Predictions of a model fitted to DFT for possibly hypothetical materials:

| crystal | symmetry | case | method | remark | result |
|---|---|---|---|---|---|
| Zr6FeAl2/InGaAs2(001) contact | - | - | ML-r2SCAN | - | specific interface energy γi -0.64 J m-2 |
| ZnSc3C4 | Immm | - | ML-r2SCAN | - | incompressibility 161 GPa |
| Mg3Al2P4 | C2/c | Fe on Al's site, in the growth that favours it most | ML-r2SCAN with HSE06 band edges | further charges may be stable | defect formation energy at mid-gap 1.01 eV |
| HgNiGe2O6 | C2/c | - | ML-r2SCAN+U | - | predicted electronic band gap 1.70 eV |
| ScP3O9 (scandium metaphosphate) | Cc | - | ML-r2SCAN | - | static dielectric constant κ 6.18 |
| Ba4CaPu3O12 | C2/m | - | ML-r2SCAN+U+rVV10 and HSE06 | - | static dielectric constant κ 22.4 |
| MoS2 | P63/mmc | Fe on Mo's site | ML-r2SCAN+rVV10 with HSE06 band edges | further charges may be stable | (-/0) level relative to the valence band maximum 0.67 eV |
| BaSi7N10 | Pc | zinc on the silicon site, in the growth that favours it most | ML-r2SCAN with HSE06 band edges | further charges may be stable | defect formation energy at mid-gap 2.36 eV |
| PtSn2Pr4O12 | P3m1 | (01-13) slab | ML-RPBE | - | RPBE-calculated carbon adsorption energy ΔE_C* 3.01 eV |
| Ru2Rb2Ge | P-3m1 | - | ML-r2SCAN | - | predicted electronic band gap 0.00 eV |
| PdGdNaO3 | C2/m | - | ML-GW (G₀W₀@r2SCAN) | - | predicted electronic band gap 2.29 eV |
| Pd(111) on N-ended TaN(11−21) (ε-TaN structure) | - | - | ML-r2SCAN+rVV10 | this method failed a lab check | interfacial cleavage energy 3.15 J m-2 |